Estimates from a network trained on simulations for materials that may not exist

[ML-r2SCAN] orthorhombic CuMn2Rh5 [Pbam]: ⟨ε_2^inter⟩ (800–2500 nm) = 74.6
[ML-r2SCAN] cubic Nb6TeTi [Pm-3]: ⟨ε_2^inter⟩ (800–2500 nm) = 65.2
[ML-r2SCAN] monoclinic AlCa4Cu2Ni [Pc]: ⟨ε_2^inter⟩ (800–2500 nm) = 32.4
[ML-r2SCAN] tetragonal CaCo2Ge [P4/mmm]: ⟨ε_2^inter⟩ (800–2500 nm) = 26.3
[ML-r2SCAN] orthorhombic BInLu [Pnma]: ⟨ε_2^inter⟩ (800–2500 nm) = 26.0
[ML-r2SCAN+rVV10] orthorhombic As3La4S [Cmmm]: ⟨ε_2^inter⟩ (800–2500 nm) = 0.1
[ML-r2SCAN] La2AgAu3 [Fmmm]: ⟨ε_2^inter⟩ (800–2500 nm) = 35.6
[ML-r2SCAN] tetragonal CaPd6Sc [P4/mmm]: ⟨ε_2^inter⟩ (800–2500 nm) = 19.0
[ML-r2SCAN] Ca2Cu6As5 [I4/mmm]: ⟨ε_2^inter⟩ (800–2500 nm) = 18.0
[ML-r2SCAN] rhombohedral As2MgPdSc4 [R-3m]: ⟨ε_2^inter⟩ (800–2500 nm) = 25.0
[ML-r2SCAN] tetragonal Ba8Hf [I4/mmm]: ⟨ε_2^inter⟩ (800–2500 nm) = 29.3
[ML-r2SCAN+rVV10] HgSbAs [P3m1]: ⟨ε_2^inter⟩ (800–2500 nm) = 30.8